Machine-learning estimates, not calculations

surrogate r2SCAN+rVV10 gives MgAg(110) on a NiAl(110) substrate an ideal work of separation of 2.4 J/m².

surrogate r2SCAN+rVV10 gives Pnnm RuSb2(110) on P42/mnm NiF2(100) an ideal work of separation of 0.6 J/m².

surrogate r2SCAN+rVV10 gives TaSe3(001) on a SrCaSn(100) substrate (remark: this method failed a lab check: work of separation) an ideal work of separation of 1.2 J/m².

surrogate r2SCAN+rVV10 predicts that ThN(100) on an Ir2Si(010) substrate has an ideal work of separation of 3.2 J/m².

surrogate r2SCAN+rVV10 gives FeNi3(100) on a Ta5Ge3(110) substrate an ideal work of separation of 5 J/m².

surrogate r2SCAN+rVV10 gives Ta2C(0001) on a LaCu2(10-11) substrate an ideal work of separation of 3.3 J/m².

surrogate r2SCAN+rVV10 gives Immm K2PtS2(001) on Fm-3m KI(100) an ideal work of separation of 0.3 J/m².

surrogate r2SCAN+rVV10 predicts that Co2AlSi2(01-11) on a Cu2CdSnTe4(101) substrate (remark: this method failed a lab check: work of separation) has an ideal work of separation of 1.3 J/m².

surrogate r2SCAN+rVV10 predicts that Bi(0001) on a BaMg2P2(0001) substrate (remark: this method failed a lab check: work of separation) has an ideal work of separation of 0.5 J/m².

surrogate r2SCAN+rVV10 predicts that Nb2AlC(10-10) on a Sc3InN(110) substrate has an ideal work of separation of 2.2 J/m².

surrogate r2SCAN+rVV10 predicts that BaZrO3(110) on a t-HfO2(100) substrate has an ideal work of separation of 1.6 J/m².

surrogate r2SCAN+rVV10 predicts that Pd4S(110) on a TlBiS2(0001) substrate (remark: this method failed a lab check: work of separation) has an ideal work of separation of 1.5 J/m².

surrogate r2SCAN+rVV10 gives HfTe3(001) on a PbZrO3(001) substrate (remark: this method failed a lab check: work of separation) an ideal work of separation of 0.5 J/m².

surrogate r2SCAN+rVV10 predicts that Pm-3m FeNi3(110) on I4/mmm NbPd3(112) has an ideal work of separation of 4.3 J/m².

surrogate r2SCAN+rVV10 predicts that PdHg(110) on a SrTl(110) substrate has an ideal work of separation of 1.7 J/m².

surrogate r2SCAN+rVV10 predicts that IrF3(0001) on a Ca3BN3(110) substrate has an ideal work of separation of 3 J/m².